Neural-network predictions for possibly hypothetical materials:

## rubidium silicate (space group P21/c), neutral O vacancy defect, oxygen chemical potential at its upper limit
ML-r2SCAN results
formation energy E_f: 5.8 eV

## SnGe7Se8 (space group R3m), neutral Sn vacancy defect, tin chemical potential at its upper limit
ML-r2SCAN+rVV10 results
formation energy E_f: 0.4 eV

## α-dirhodium trioxide, (10-17) face
ML-r2SCAN results
γ_surf: 1.9 J/m^2

## Al0.4375Ga0.5625As0.375P0.625/Ge interface, (001) orientation, at the in-plane lattice constant of Si0.5625Ge0.4375
ML-HSE06 + spin-orbit coupling results
remark: this method failed a lab check
conduction band offset Ec(Ge) − Ec(Al0.4375Ga0.5625As0.375P0.625): 0.1 eV

## P-3m1 MgI2(01-11)/Pbam PbZrO3(001) junction
ML-r2SCAN+rVV10 with HSE06 band edges results
valence band offset Ev(MgI2) − Ev(PbZrO3): 0.8 eV

## Ge2SiN4 (space group Fd-3m), (1 1 1) face, from the bulk band edges
ML-HSE06 results
ionization energy: 6.3 eV

## crystalline Re3Al electrode on ZrO2, interfacial oxygen 4.5 nm⁻²
ML-r2SCAN results
remark: a learned potential made the glass; this method failed a lab check
EWF: 4.3 eV

## YCoGe3 (space group I4mm), neutral Co vacancy, Co-rich
ML-r2SCAN results
formation energy E_f: 1.3 eV

## amorphous Y63Ti24Ta13 oxide
ML-r2SCAN+rVV10 results
remark: a learned potential made the glass
formation energy per atom: -3.7 eV atom⁻¹

## nickel(II) molybdate (space group P2/c), (0 1 0) face, from the bulk band edges
ML-r2SCAN+U results
ionization energy: 6.9 eV

## WNi3CoNa2F14 (space group Cmmm)
ML-r2SCAN+U results
predicted band gap Eg: 2.2 eV

## Pd4CoCu3 (space group Pm)
ML-r2SCAN+rVV10 results
bulk elastic modulus: 185 GPa

## Ta alloyed with Hf (T = 500 K)
ML-r2SCAN results
grain-boundary segregation free energy ΔG_seg: -0.5 eV

## Tm2Mn3Si (space group P63/mmc), (10-13) surface
an ML model of the study of adsorption in HSE06+D4 (starting from r2SCAN's structures) results
adsorption energy ΔE_O calculated with HSE06+D4: -3.0 eV

## SrY2O4 (space group Cmcm), La on Sr's site
ML-r2SCAN with HSE06 band edges results
remark: further charges may be stable
donor level (0/+1) above Ev: 4.6 eV

## Zr4CrO8 (space group P21212)
ML-r2SCAN results
bulk elastic modulus: 165 GPa

## W2Ag3Na3O6F6 (space group R-3), N-for-O substitution
ML-HSE06 results
remark: further charges may be stable
acceptor level (-1/0) above Ev: 1.3 eV

## Zn4P2Se (space group I-4m2)
ML-r2SCAN+rVV10 results
bulk elastic modulus: 75 GPa

## KxNa1−xTaO3 (x = 0.5)/NaTaxSb1−xO3 (x = 0.5) interface, (001) orientation, at the in-plane lattice constant of La0.5Y0.5Ga0.25Sc0.75O3
an ML model of a dielectric-dependent hybrid + spin-orbit coupling results
remark: this method failed a lab check
valence band offset Ev(K0.5Na0.5TaO3) − Ev(NaTa0.5Sb0.5O3): 0.4 eV

## β-AlInxGa1−xO3 (x = 0.5)/β-(AlxGa1−x)2O3 (x = 0.25) interface, (−201) orientation, at the in-plane lattice constant of β-Al0.75In0.5Ga0.75O3
an ML model of a dielectric-dependent hybrid + spin-orbit coupling results
remark: this method failed a lab check
valence band offset Ev(β-AlIn0.5Ga0.5O3) − Ev(β-Al0.5Ga1.5O3): 0.1 eV

## Fm-3m NiSi2(111) on P4/nmm PrOI(001)
ML-r2SCAN+rVV10 with HSE06 band edges results
remark: this method failed a lab check; 4f levels left out
φBn: 1.9 eV

## amorphous aluminum titanium oxide (Al0.76Ti0.24O1.62)
ML-r2SCAN+rVV10 results
remark: a learned potential made the glass
modulus of elasticity in tension: 154 GPa

## V3NbAs8 (space group Cm)
ML-HSE06 results
predicted band gap Eg: 0.0 eV

## CuLaSrS3 (space group P2), temperature: 300
ML-r2SCAN results
directionally averaged lattice thermal conductivity κl at 300 K for a monoisotopic composition (Peierls–Boltzmann equation, r2SCAN): 1.5 W/m·K

## TaPt3–Ga2AsP(001) interface
ML-r2SCAN with HSE06 band edges results
remark: this method failed a lab check
φBn: 1.0 eV

## Ga7CuY2 (space group P-4m2)
ML-r2SCAN results
shear modulus: 30 GPa

## GaAs1−xPx (x = 0.0625)/AlxGa1−xAs (x = 0.75) interface, (001) orientation, at the in-plane lattice constant of GaAs
ML-HSE06 + spin-orbit coupling results
remark: this method failed a lab check
conduction band offset Ec(Al0.75Ga0.25As) − Ec(GaAs0.9375P0.0625): 0.2 eV

## Y2Mn2NbSi4Mo (space group I-4m2)
ML-r2SCAN results
E_form: -0.6 eV atom⁻¹

## amorphous magnesium silicon titanium oxide (Si/(Mg+Si+Ti) = 0.2, Ti/(Mg+Si+Ti) = 0.19)
an ML model of a learned potential results
density: 3.2 g/cm³

## crystalline ReCo electrode on HfSiO4
ML-r2SCAN results
remark: a learned potential made the glass; this method failed a lab check
EWF: 4.8 eV

## Rh2Ru2Zr13Hf13 (space group P3m1)
ML-r2SCAN results
E_form: -0.2 eV atom⁻¹

## NaTaO3/CaSnO3 interface, (001) orientation, at the in-plane lattice constant of BaHf0.75Ge0.25O3
an ML model of a dielectric-dependent hybrid + spin-orbit coupling results
remark: this method failed a lab check
conduction band offset Ec(CaSnO3) − Ec(NaTaO3): -0.2 eV